1. LiCd2GaO4 [I-4, tetragonal]: ML-r2SCAN D_calc 5.71 g/cc
2. AgMnInS3 [Cm]: ML-r²SCAN+rVV10 and PBEsol+U maximum shear piezoelectric charge constant 15.2 pC/N
3. Sc3NbN4 [P-3m1, trigonal]: ML-r2SCAN solar absorptance αs (opaque) 52.5 %
4. KYHg2Br3Cl5 [R-3m, rhombohedral]: ML-r²SCAN with spin–orbit coupling spin splitting of the valence band 0.00 meV
5. SmMoO4Br [C2/m, monoclinic], neutral O monovacancy, oxygen chemical potential at its upper limit: ML-r2SCAN ΔEf without atomic relaxation 5.7 eV
6. Ba3Al2P4 [Pnnm]: ML-HSE06 index of refraction 2.72
7. ZrSc4Al7Zn7InCo4 [P63/mcm]: ML-r2SCAN absorptive part ε2 of the complex permittivity for 633 nm light 23.2
8. Rb2BaCd2P8Se10 [P-1, triclinic]: ML-r²SCAN+rVV10 shifted to the HSE06 gap optical birefringence (λ → ∞) 0.142
9. Zr2Ni(110)/SrMg2N2(10-11): ML-r²SCAN+rVV10 closest atomic contact across the interface 2.08 Å
10. In3Hg2Pb3I9Br4 [R-3, rhombohedral]: ML-r²SCAN+rVV10 predicted SOC-corrected minimum direct gap 1.80 eV
11. LaIn2Ag4Ru4 [I-42m, tetragonal]: ML-r2SCAN bulk modulus B 118 GPa
12. NiSb3O6 [P1]: ML-r²SCAN+U phonon free energy Fph(200 K) 44.6 meV per atom
13. PdCoAl4 [Pmma, orthorhombic]: ML-r2SCAN DOS at EF 0.250 per eV per atom
14. Zr2CSe2 [P-3m1, trigonal]: ML-r²SCAN+rVV10 formation energy E_f calculated with spin–orbit coupling (SOC) -1.27 eV/atom
15. YPdPb [P-62m, hexagonal]: ML-r2SCAN width of the energy range where the principal components of Re ε differ in sign 0.110 eV
16. ordered Zr0.25Hf0.75Sb0.5As0.5 [P4/nmm, tetragonal]: ML-r2SCAN DOS at EF 0.348 per eV per atom